| Formula | Symmetry | Theory | Shear modulus [GPa] |
|---|---|---|---|
| DyAgO2 | R-3m, rhombohedral | ML-r²SCAN+D4 | 28.4 |
| HfNiZnAl | F-43m, cubic | ML-r2SCAN meta-GGA | 58 |
| Pd5Cu5Ag2 | P-1, triclinic | ML-r2SCAN meta-GGA | 48.0 |
| Mg10Sr5Sc4O21 | C2/m, monoclinic | ML-r²SCAN+U | 81 |
| Zr3ScNb2CN4 | P-3m1, trigonal | ML-r2SCAN meta-GGA | 149 |
| InAlP2S8 | P222, orthorhombic | ML-r²SCAN+rVV10 | 7.0 |
| TlBiN2 | P-3m1, trigonal | ML-r2SCAN meta-GGA | 23.5 |
| Gd2Ni2O5 | P2_1/m, monoclinic | ML-r²SCAN+U | 55 |
| Cu3CdMnAsO6 | C2, monoclinic | ML-r²SCAN+U | 39.5 |
| Nd2(SO4)3 | C2/c | ML-r2SCAN meta-GGA | 30.0 |
| NaGaSe2 | I-42d, tetragonal | ML-r2SCAN meta-GGA | 9.8 |
| PdRuSi2Te2 | P2_1/c, monoclinic | ML-r²SCAN+rVV10 | 62 |
| ZnSnO3 | R3c, rhombohedral | ML-r²SCAN+U | 86 |
| GaTa3N6 | Cmc2_1, orthorhombic | ML-r2SCAN meta-GGA | 110 |
| BeCeAsP | F-43m, cubic | ML-r²SCAN+rVV10 | 38.6 |
| PbMnTeO6 | P312 | ML-r²SCAN+U | 52 |
| ScNi4B | P6/mmm, hexagonal | ML-r2SCAN meta-GGA | 85 |
| MgZnRhC | P4/mmm, tetragonal | ML-r2SCAN meta-GGA | 70 |
| Nb3VAl8 | P1 | ML-r2SCAN meta-GGA | 95 |
| Cu6FeSnSe8 | F-43m, cubic | ML-r2SCAN meta-GGA | 18.6 |
| HfIrIn | P-62m, hexagonal | ML-r2SCAN meta-GGA | 59 |
| Mg3Zn3In2Te6P2 | R3m | ML-r2SCAN meta-GGA | 21.0 |
| Sn4YBiTe4 | P1, triclinic | ML-r2SCAN meta-GGA | 19.8 |
| Sr24TaNb15O64 | R3m, rhombohedral | ML-r2SCAN meta-GGA | 39.4 |
| Mn3V5Ga5Fe2Ir3Rh2 | P4mm, tetragonal | ML-r2SCAN meta-GGA | 87 |
| Nb12PtGe3 | Fm-3, cubic | ML-r2SCAN meta-GGA | 81 |
| NaAl2TaN4 | Pmn21 | ML-r2SCAN meta-GGA | 74 |
| Cd4(C2O4)(VO4)2·2H2O | P2_1/c, monoclinic | ML-r²SCAN+rVV10 | 28.4 |
| Nb6PtSn | Pm-3, cubic | ML-r2SCAN meta-GGA | 71 |
| Zr3SiO8 | P21/m | ML-r2SCAN meta-GGA | 72 |
| Nb5PS4 | P-6m2, hexagonal | ML-r2SCAN meta-GGA | 103 |
| SiAg2Sc | P-1, triclinic | ML-r2SCAN meta-GGA | 39.5 |